Output of a DFT surrogate for known or invented materials.

With ML-r²SCAN+rVV10, we obtain for amorphous Te71W29 oxide (remark: a learned potential made the glass) a gravimetric density of 5.94 g cm⁻³.
Calculations on rhombohedral ZnMn3O7 (space group #148) with ML-r²SCAN+U (remark: without LO-TO splitting) yield a top zone-centre optical mode of 705 cm⁻¹.
Calculations on rhombohedral GeSiSb (space group #166) with ML-r2SCAN yield a modulus of elasticity in shear of 23.7 GPa.
With ML-r²SCAN+rVV10 with HSE06 band edges, we obtain for P4/nmm Ba2OTe(001) on Pnma SrNiGe(001), fit 2 a valence band lineup (film measured from the substrate) of -1.51 eV.
With ML-r²SCAN+U, we obtain for triclinic CrMg(As2O7)2 (space group #1) a compression modulus of 43.7 GPa.
With an ML model of a learned potential, we obtain for Ge15Sb18Se44S23 glass a specific mass of 4.11 g cm⁻³.
With ML-r²SCAN+rVV10, we obtain for a CdS(10-10) (P63mc)/CuI(10-10) (P63mc) junction (remark: this method failed a lab check) a work of interfacial separation of 0.43 J m⁻².
Calculations on 33.3Lu2O3–66.7SiO2 glass (mol%) with ML-r²SCAN+rVV10 (remark: a learned potential made the glass) yield a gravimetric density of 5.82 g cm⁻³.
With ML-r²SCAN and r²SCAN+rVV10, we obtain for orthorhombic MgHg2Se3 (space group #44) a high-frequency dielectric constant of 8.2.
Calculations on the point defect V_H in triclinic C12H8O4 (space group #2) with ML-HSE06 (remark: further charges may be stable) yield a (0/+) defect level above the top of the valence band of 1.37 eV.
With ML-DD-RSH-CAM, we obtain for N on Se's site in HfSe3 (space group P21/m) (remark: further charges may be stable) a (-/0) defect level above the top of the valence band of 0.44 eV.
Calculations on a Nb2AlC(0001) (P63/mmc)/CdF2(111) (Fm-3m) junction with ML-r²SCAN+rVV10 (remark: this method failed a lab check) yield a work of interfacial separation of 2.23 J m⁻².